compound & theory & remark & result \\
\hline
interface of AlₓGa₁₋ₓAs (x = 0.625) with ZnₓCd₁₋ₓS (x = 0.5) (substrate: AlAs₀.₆₈₇₅P₀.₃₁₂₅(001)) & ML-HSE06+SOC & this method failed a lab check & ΔE_c (Zn₀.₅Cd₀.₅S relative to Al₀.₆₂₅Ga₀.₃₇₅As) -0.62 eV \\
interface of InₓAl₁₋ₓP (x = 0.8125) with AlAs₁₋ₓSbₓ (x = 0.0625) (substrate: AlAs₀.₈₇₅Sb₀.₁₂₅(001)) & ML-HSE06+SOC & this method failed a lab check & ΔE_c (AlAs₀.₉₃₇₅Sb₀.₀₆₂₅ relative to In₀.₈₁₂₅Al₀.₁₈₇₅P) 0.08 eV \\
interface of Zn₀.₁₂₅Cd₀.₈₇₅S₀.₅Te₀.₅ with Al₀.₃₁₂₅Ga₀.₆₈₇₅As₀.₁₂₅Sb₀.₈₇₅ (substrate: InP(001)) & ML-HSE06+SOC & this method failed a lab check & ΔE_c (Al₀.₃₁₂₅Ga₀.₆₈₇₅As₀.₁₂₅Sb₀.₈₇₅ relative to Zn₀.₁₂₅Cd₀.₈₇₅S₀.₅Te₀.₅) 0.70 eV \\
interface of InₓGa₁₋ₓP (x = 0.9375) with InP (substrate: InP(110)) & ML-HSE06+SOC & this method failed a lab check & ΔE_c (InP relative to In₀.₉₃₇₅Ga₀.₀₆₂₅P) 0.02 eV \\
interface of MgS with AlAs₁₋ₓSbₓ (x = 0.875) (substrate: In₀.₅₆₂₅Ga₀.₄₃₇₅As(001)) & ML-HSE06+SOC & this method failed a lab check & ΔE_c (AlAs₀.₁₂₅Sb₀.₈₇₅ relative to MgS) 0.00 eV \\
ZnS0.4375Te0.5625/Al0.8125Ga0.1875As0.625P0.375 on InP(110) & ML-HSE06+SOC & this method failed a lab check & ΔE_c (Al₀.₈₁₂₅Ga₀.₁₈₇₅As₀.₆₂₅P₀.₃₇₅ relative to ZnS₀.₄₃₇₅Te₀.₅₆₂₅) -0.14 eV \\
interface of Si₁₋ₓGeₓ (x = 0.96875) with InAs₁₋ₓPₓ (x = 0.25) (substrate: InP(110)) & ML-HSE06+SOC & this method failed a lab check & ΔE_c (InAs₀.₇₅P₀.₂₅ relative to Si₀.₀₃₁₂₅Ge₀.₉₆₈₇₅) 0.04 eV \\
interface of In₀.₆₂₅Al₀.₃₇₅As₀.₇₅P₀.₂₅ with ZnTe (substrate: GaAs(001)) & ML-HSE06+SOC & this method failed a lab check & ΔE_c (ZnTe relative to In₀.₆₂₅Al₀.₃₇₅As₀.₇₅P₀.₂₅) 0.59 eV \\
GaSb/In0.625Ga0.375As0.6875Sb0.3125 on GaP(110) & ML-HSE06+SOC & this method failed a lab check & ΔE_c (In₀.₆₂₅Ga₀.₃₇₅As₀.₆₈₇₅Sb₀.₃₁₂₅ relative to GaSb) -0.25 eV \\
In0.6875Ga0.3125As0.8125P0.1875/GaAs0.1875Sb0.8125 on InP(001) & ML-HSE06+SOC & this method failed a lab check & ΔE_c (GaAs₀.₁₈₇₅Sb₀.₈₁₂₅ relative to In₀.₆₈₇₅Ga₀.₃₁₂₅As₀.₈₁₂₅P₀.₁₈₇₅) 0.70 eV \\
interface of In₀.₁₂₅Al₀.₈₇₅As₀.₅Sb₀.₅ with InAs (substrate: GaSb(001)) & ML-HSE06+SOC & this method failed a lab check & ΔE_c (InAs relative to In₀.₁₂₅Al₀.₈₇₅As₀.₅Sb₀.₅) -1.16 eV \\
interface of CdTe with HgₓCd₁₋ₓTe (x = 0.625) (substrate: CdTe(001)) & ML-HSE06+SOC & this method failed a lab check & ΔE_c (Hg₀.₆₂₅Cd₀.₃₇₅Te relative to CdTe) -0.76 eV \\
interface of In₀.₀₆₂₅Ga₀.₉₃₇₅As₀.₁₈₇₅P₀.₈₁₂₅ with In₀.₅Al₀.₅As₀.₀₆₂₅P₀.₉₃₇₅ (substrate: InP(001)) & ML-HSE06+SOC & this method failed a lab check & ΔE_c (In₀.₅Al₀.₅As₀.₀₆₂₅P₀.₉₃₇₅ relative to In₀.₀₆₂₅Ga₀.₉₃₇₅As₀.₁₈₇₅P₀.₈₁₂₅) 0.22 eV \\
Al0.8125Ga0.1875As0.125Sb0.875/Zn0.0625Cd0.9375Se on Al0.1875Ga0.8125Sb(001) & ML-HSE06+SOC & this method failed a lab check & ΔE_c (Zn₀.₀₆₂₅Cd₀.₉₃₇₅Se relative to Al₀.₈₁₂₅Ga₀.₁₈₇₅As₀.₁₂₅Sb₀.₈₇₅) -1.17 eV \\
interface of Al₀.₈₇₅Ga₀.₁₂₅As₀.₀₆₂₅Sb₀.₉₃₇₅ with AlSb (substrate: In₀.₃₇₅Ga₀.₆₂₅Sb(001)) & ML-HSE06+SOC & this method failed a lab check & ΔE_c (AlSb relative to Al₀.₈₇₅Ga₀.₁₂₅As₀.₀₆₂₅Sb₀.₉₃₇₅) 0.06 eV \\
interface of ZnₓMg₁₋ₓSe (x = 0.1875) with AlAs₁₋ₓSbₓ (x = 0.3125) (substrate: InP(001)) & ML-HSE06+SOC & this method failed a lab check & ΔE_c (AlAs₀.₆₈₇₅Sb₀.₃₁₂₅ relative to Zn₀.₁₈₇₅Mg₀.₈₁₂₅Se) 0.06 eV \\
interface of InAs₁₋ₓPₓ (x = 0.9375) with GaAs₁₋ₓSbₓ (x = 0.625) (substrate: InP(110)) & ML-HSE06+SOC & this method failed a lab check & ΔE_c (GaAs₀.₃₇₅Sb₀.₆₂₅ relative to InAs₀.₀₆₂₅P₀.₉₃₇₅) 0.27 eV \\
interface of GaSb with In₀.₆₂₅Ga₀.₃₇₅As₀.₅Sb₀.₅ (substrate: ZnSe(001)) & ML-HSE06+SOC & this method failed a lab check & ΔE_c (In₀.₆₂₅Ga₀.₃₇₅As₀.₅Sb₀.₅ relative to GaSb) -0.43 eV \\
interface of In₀.₅₆₂₅Ga₀.₄₃₇₅P₀.₃₇₅Sb₀.₆₂₅ with Cd₀.₃₇₅Mg₀.₆₂₅Se₀.₈₁₂₅Te₀.₁₈₇₅ (substrate: Al₀.₁₂₅Ga₀.₈₇₅Sb(110)) & ML-HSE06+SOC & this method failed a lab check & ΔE_c (Cd₀.₃₇₅Mg₀.₆₂₅Se₀.₈₁₂₅Te₀.₁₈₇₅ relative to In₀.₅₆₂₅Ga₀.₄₃₇₅P₀.₃₇₅Sb₀.₆₂₅) 0.34 eV \\
interface of InAs₁₋ₓPₓ (x = 0.1875) with Al₀.₅Ga₀.₅As₀.₅₆₂₅Sb₀.₄₃₇₅ (substrate: InP(001)) & ML-HSE06+SOC & this method failed a lab check & ΔE_c (Al₀.₅Ga₀.₅As₀.₅₆₂₅Sb₀.₄₃₇₅ relative to InAs₀.₈₁₂₅P₀.₁₈₇₅) 1.01 eV \\
interface of InₓGa₁₋ₓAs (x = 0.8125) with CdS₁₋ₓSeₓ (x = 0.1875) (substrate: AlAs(001)) & ML-HSE06+SOC & this method failed a lab check & ΔE_c (CdS₀.₈₁₂₅Se₀.₁₈₇₅ relative to In₀.₈₁₂₅Ga₀.₁₈₇₅As) 0.03 eV \\
In0.0625Al0.9375As/Zn0.5Mg0.5Se on Si0.21875Ge0.78125(001) & ML-HSE06+SOC & this method failed a lab check & ΔE_c (Zn₀.₅Mg₀.₅Se relative to In₀.₀₆₂₅Al₀.₉₃₇₅As) -0.04 eV \\
interface of CdₓMg₁₋ₓTe (x = 0.9375) with Hg₀.₃₇₅Cd₀.₃₁₂₅Mg₀.₃₁₂₅Te (substrate: CdTe(001)) & ML-HSE06+SOC & this method failed a lab check & ΔE_c (Hg₀.₃₇₅Cd₀.₃₁₂₅Mg₀.₃₁₂₅Te relative to Cd₀.₉₃₇₅Mg₀.₀₆₂₅Te) -0.27 eV \\
interface of InₓAl₁₋ₓP (x = 0.6875) with In₀.₈₇₅Ga₀.₁₂₅As₀.₆₈₇₅P₀.₃₁₂₅ (substrate: InP(001)) & ML-HSE06+SOC & this method failed a lab check & ΔE_c (In₀.₈₇₅Ga₀.₁₂₅As₀.₆₈₇₅P₀.₃₁₂₅ relative to In₀.₆₈₇₅Al₀.₃₁₂₅P) -0.73 eV \\
interface of GaAs with Si₁₋ₓGeₓ (x = 0.8125) (substrate: GaAs(110)) & ML-HSE06+SOC & this method failed a lab check & ΔE_c (Si₀.₁₈₇₅Ge₀.₈₁₂₅ relative to GaAs) -0.02 eV \\
interface of AlAs₁₋ₓPₓ (x = 0.125) with GaAs (substrate: Ge(001)) & ML-HSE06+SOC & this method failed a lab check & ΔE_c (GaAs relative to AlAs₀.₈₇₅P₀.₁₂₅) -0.02 eV \\
interface of InₓGa₁₋ₓN (x = 0.1875) with InₓAl₁₋ₓN (x = 0.0625) (substrate: In₀.₀₆₂₅Ga₀.₉₃₇₅N(0001)) & ML-HSE06+SOC & this method failed a lab check & ΔE_c (In₀.₀₆₂₅Al₀.₉₃₇₅N relative to In₀.₁₈₇₅Ga₀.₈₁₂₅N) 1.49 eV \\
interface of GaAs₁₋ₓSbₓ (x = 0.9375) with AlSb (substrate: Al₀.₇₅Ga₀.₂₅Sb(001)) & ML-HSE06+SOC & this method failed a lab check & ΔE_c (AlSb relative to GaAs₀.₀₆₂₅Sb₀.₉₃₇₅) 0.63 eV \\
In0.0625Al0.9375As/GaAs on In0.375Al0.625As(001) & ML-HSE06+SOC & this method failed a lab check & ΔE_c (GaAs relative to In₀.₀₆₂₅Al₀.₉₃₇₅As) -0.35 eV \\
interface of InₓGa₁₋ₓN (x = 0.25) with AlₓGa₁₋ₓN (x = 0.4375) (substrate: GaN(10−10)) & ML-HSE06+SOC & this method failed a lab check & ΔE_c (Al₀.₄₃₇₅Ga₀.₅₆₂₅N relative to In₀.₂₅Ga₀.₇₅N) 1.03 eV \\
In0.3125Ga0.6875Sb/InAs0.5625P0.4375 on InP(001) & ML-HSE06+SOC & this method failed a lab check & ΔE_c (InAs₀.₅₆₂₅P₀.₄₃₇₅ relative to In₀.₃₁₂₅Ga₀.₆₈₇₅Sb) -0.62 eV \\
Al0.125Ga0.875As/Cd0.3125Mg0.6875S0.625Se0.375 on Zn0.625Cd0.375Se(001) & ML-HSE06+SOC & this method failed a lab check & ΔE_c (Cd₀.₃₁₂₅Mg₀.₆₈₇₅S₀.₆₂₅Se₀.₃₇₅ relative to Al₀.₁₂₅Ga₀.₈₇₅As) 0.18 eV \\